ML-DFT (r2SCAN) predicts that triclinic TiPd$_3$Ba$_2$ (space group P$\bar{1}$) has a bulk modulus B$_0$ of 47.7 GPa.

ML-DFT (r2SCAN) predicts that orthorhombic GdAsSe (space group Pnma) (T = 300 K) has an isotopically pure κ$_{ph}$ of 5.7 W/(m K).

ML-r2SCAN+rVV10 with HSE06 band edges gives Pnma Ni2Si(100) on Amm2 BaTiO3(100) (remark: this method failed a lab check) an n-SBH of 0.35 eV.

ML-r2SCAN+rVV10 gives orthorhombic CuGaSiTe$_4$ (space group Pnma) a bulk modulus B$_0$ of 37.3 GPa.

ML-DFT (r2SCAN) predicts that triclinic Ba$_2$Ta$_2$Se$_7$ (space group P$\bar{1}$) has a static ε$_r$ of 14.9.

ML-r2SCAN+D3 predicts that glassy Ge$_{35}$Te$_{41}$S$_{24}$ (at.%) (remark: a learned potential made the glass) has a predicted E$_g$ excluding tail states of 1.15 eV.

ML-DFT (r2SCAN) predicts that the (001) face of orthorhombic AlNbO$_4$ (space group Pbcn) has a VBM depth below vacuum of 8.08 eV.

ML-DFT (r2SCAN) predicts that a $\mathrm{V_{Fe}}$[0] center in tetragonal FeCoIn$_2$ (space group I4/mmm) (iron chemical potential at its upper limit) has an E$_{form}$ of -0.10 eV.

ML-DFT (r2SCAN) gives the (10$\bar{1}$2) face of trigonal CaCdS$_2$ (space group P3m1) a surface energy γ of 0.54 J m⁻².

ML-DFT (r2SCAN) gives Zr2GaAl2 (space group Fdd2) a predicted electronic band gap of 0.00 eV.

ML-DFT (r2SCAN) gives the (103) face of scheelite-type TlReO$_4$ a VBM depth below vacuum of 7.26 eV.

ML-DFT (r2SCAN) predicts that monoclinic PtAgAu$_2$ (space group Cm) has a bulk modulus B$_0$ of 163 GPa.

ML-r2SCAN+rVV10 gives the (111) face of tetragonal LaInC (space group P4/nmm) an electron work function of 3.13 eV.

ML-DFT (r2SCAN) predicts that the (100) face of monoclinic TiWO$_2$N$_2$ (space group P2$_1$) has a surface energy γ of 1.25 J m⁻².

ML-DFT (r2SCAN) gives a-SiO$_2$ covered by crystalline Al$_3$W (remark: a learned potential made the glass; this method failed a lab check) a Φ$_m$,eff of 3.97 eV.

ML-r2SCAN with HSE06 band edges predicts that a $\mathrm{Ga_{Ge}}$ center in monoclinic Ge$_5$Si$_{11}$ (space group Cm) (defect formation energy minimized over growth conditions) (remark: further charges may be stable) has a formation energy ΔE$_f$ with the Fermi level at the center of the bandgap of 0.20 eV.

ML-r2SCAN+rVV10 predicts that rhombohedral AgIn$_5$S$_8$ (space group R$\bar{3}$m) has a bulk modulus B$_0$ of 75 GPa.

ML-DFT (r2SCAN) predicts that rhombohedral LaY$_3$ScN$_5$ (space group R$\bar{3}$m) has a G-modulus of 109 GPa.

ML-r2SCAN+rVV10 gives orthorhombic Mg$_2$CdTeSe$_2$ (space group Cmc2$_1$) (remark: without LO-TO splitting) a highest Γ-point phonon frequency of 290 cm-1.

ML-DFT (r2SCAN) gives Br in Cu at 500 K a segregation free energy at grain boundaries (ΔF$_{seg}$) of -1.15 eV.

ML-hybrid DFT (HSE06) predicts that tetragonal Cs$_2$ZnGeTe$_4$ (space group I$\bar{4}$2m) has a predicted electronic band gap of 1.29 eV.

ML-DFT (r2SCAN) gives orthorhombic ZrMn$_5$Ga$_7$ (space group Imm2) a plasma frequency ω$_p$ of 1.99 eV.

ML-r2SCAN+rVV10 gives triclinic BeCd$_{21}$Te$_7$CO$_{45}$ (space group P$\bar{1}$) a G-modulus of 42.1 GPa.

ML-r2SCAN+rVV10 with HSE06 band edges predicts that Mo on V's site in VO(PO4) (space group P4/n) (in the growth that favours it most) (remark: further charges may be stable) has a formation energy ΔE$_f$ with the Fermi level at the center of the bandgap of -0.74 eV.